1. Na3Li3Bi2F12 (Ia-3d), (100) surface: ML-r²SCAN+rVV10 E_surf 0.5 J/m^2
2. CdTi4Te8 (C2/m): ML-HSE06 estimated bandgap energy 0.0 eV
3. Zr2GeS2O4 (P1, #1): ML-r²SCAN+rVV10 conduction-band effective mass 1.0 m0
4. FeGa31Bi16P16 (C2): ML-r²SCAN+rVV10 estimated bandgap energy 0.1 eV
5. Ti3VRu2 (P4/mmm, #123), Ru diffusing interstitially, path: the easiest: ML-r²SCAN on a learned potential's paths activation energy for migration 0.9 eV
6. CaAgScS3 (Cmcm, #63), Sc-on-S antisite defect: ML-r²SCAN+rVV10 with HSE06 band edges (remark: further charges may be stable) transition level ε(+1/0) measured from the VBM 1.5 eV
7. glassy Ta0.65Ti0.35O2.33: ML-r²SCAN+rVV10 (remark: a learned potential made the glass) ΔE_f -3.1 eV/atom
8. Ba3SnO (Imma, #74): ML-HSE06 estimated bandgap energy 0.1 eV
9. lead zirconium oxide (Amm2, #38), Pb diffusion via vacancies, ion charge: 2, path: the easiest: ML-HSE06 on a learned potential's paths activation energy for migration 2.9 eV
10. ordered In0.5Sc0.5N(110) (I-42d, #122), from the bulk band edges: ML-r2SCAN ionization energy 4.8 eV
11. Ge4Bi2BO12 (P4/mbm): ML-HSE06 estimated bandgap energy 0.0 eV
12. MgHfSb2F12 (P3): ML-r2SCAN rigidity modulus 15 GPa
13. Ag24InAu7 (R-3m, #166): ML-r2SCAN bulk modulus K 112 GPa
14. SrCu2Mn6 (P6/mmm): ML-r2SCAN intraband plasma frequency 2.7 eV
15. In0.9375Ga0.0625As0.75Sb0.25/GaSb on InAs(001): ML-HSE06 + SOC (remark: this method failed a lab check) hole barrier from In0.9375Ga0.0625As0.75Sb0.25 into GaSb -0.3 eV
16. amorphous Ti72Nb18Si10 oxide: ML-r²SCAN+rVV10 (remark: a learned potential made the glass) ΔE_f -3.2 eV/atom